Surrogate-model predictions for real and hypothetical materials.

Formula  Theory  Remark  Interfacial work of separation [J/m2]
film of ZnS(110) [F-43m] on ZrO2(110) [Pca21]  ML-r2SCAN+rVV10  this method failed a lab check  1.12
P6/mmm NbAu2(11-20) on F-43m InAs(100)  ML-r2SCAN+rVV10  this method failed a lab check  2.23
film of Cr(111) [Im-3m] on Cu(111) [Fm-3m], fit 3  ML-r2SCAN+rVV10  this method failed a lab check  3.14
Im-3m Na(111) on Fm-3m NiSi2(110)  ML-r2SCAN+rVV10  this method failed a lab check  1.25